# Approximate values from a learned model

When Bi2CsO6V [Pca21] is calculated with ML-r2SCAN+rVV10 shifted to the HSE06 gap, the refractive index n_c at 589 nm is 2.14.
When AlMo3O6 [P1] is calculated with ML-r2SCAN shifted to the HSE06 gap, the refractive index n_c at 589 nm is 2.70.
We ran ML-r2SCAN+rVV10 shifted to the HSE06 gap on Ag2SnTe3 [Cmc21] and found that its refractive index n_c at 589 nm is 3.25.
When Ra2HBr2F [P4/nmm] is calculated with ML-r2SCAN shifted to the HSE06 gap, the refractive index n_c at 589 nm is 1.86.
We ran ML-r2SCAN+rVV10 shifted to the HSE06 gap on calcium fluoride [R-3m] and found that its refractive index n_c at 589 nm is 1.49.
When FrLuPo2 [R-3m] is calculated with ML-r2SCAN+rVV10 shifted to the HSE06 gap, the refractive index n_c at 589 nm is 3.10.
We ran ML-r2SCAN shifted to the HSE06 gap on K3NpO9Zr2 [P-3m1] and found that its refractive index n_c at 589 nm is 2.17.
When RbFe2Cu2ClO9 [P21] is calculated with ML-r2SCAN shifted to the HSE06 gap, the refractive index n_c at 589 nm is 2.23.
We ran ML-r2SCAN shifted to the HSE06 gap on AuCs22H35Pd7 [Cccm] and found that its refractive index n_c at 589 nm is 2.04.
We ran ML-r2SCAN+rVV10 shifted to the HSE06 gap on Tl6SnHgTeSe5 [C2/m] and found that its refractive index n_c at 589 nm is 4.81.
We ran ML-r2SCAN+rVV10 shifted to the HSE06 gap on FrLuTe2 [R-3m] and found that its refractive index n_c at 589 nm is 2.64.
When Na3MnNp3S8 [Cmcm] is calculated with ML-r2SCAN shifted to the HSE06 gap, the refractive index n_c at 589 nm is 2.58.
We ran ML-r2SCAN shifted to the HSE06 gap on MgOSSr [P63mc] and found that its refractive index n_c at 589 nm is 1.96.
We ran ML-r2SCAN shifted to the HSE06 gap + spin-orbit coupling on Hf2Tl2AsPS10 [Pnma] and found that its refractive index n_c at 589 nm is 2.80.
We ran ML-r2SCAN shifted to the HSE06 gap on CrLa2O8Si [P21/c] and found that its refractive index n_c at 589 nm is 2.09.
We ran ML-r2SCAN+rVV10 shifted to the HSE06 gap on F16IrO13Sn9 [P63/m] and found that its refractive index n_c at 589 nm is 1.88.